Properties predicted by machine learning for materials that may not exist (not first-principles results):

Calculations on Y3CuSiO7 (P63) with ML-r2SCAN yield a width of the largest phonon bandgap of 183 cm⁻¹.
Calculations on Sr6HfO8 (Fm-3m) with ML-r2SCAN yield a width of the largest phonon bandgap of 31 cm⁻¹.
Calculations on GaCuCl₄ (P4̄2c) with ML-r2SCAN yield a width of the largest phonon bandgap of 90 cm⁻¹.
Calculations on Au₂MgF₈ (P2₁/c) with ML-r2SCAN yield a width of the largest phonon bandgap of 128 cm⁻¹.
With ML-r2SCAN, we obtain for MgCaSrBaSi₂O₈ (P3m1) a width of the largest phonon bandgap of 248 cm⁻¹.
Calculations on Sc4Mo7Ge6 (Im-3m) with ML-r2SCAN yield a width of the largest phonon bandgap of 2 cm⁻¹.
With ML-r2SCAN, we obtain for CsRhO2 (R-3c) a width of the largest phonon bandgap of 44 cm⁻¹.
With ML-r2SCAN, we obtain for Al3InSb4 (P-1) a width of the largest phonon bandgap of 72 cm⁻¹.
With ML-r2SCAN, we obtain for Ni6HfO12 (R-3) a width of the largest phonon bandgap of 29 cm⁻¹.
Calculations on CrTbSi (P4/nmm) with ML-r2SCAN yield a width of the largest phonon bandgap of 39 cm⁻¹.
Calculations on Pd₄Fe₃ (I4/mmm) with ML-r2SCAN yield a width of the largest phonon bandgap of 0 cm⁻¹.
Calculations on VTaO₄ (I4₁md) with ML-r2SCAN+U yield a width of the largest phonon bandgap of 30 cm⁻¹.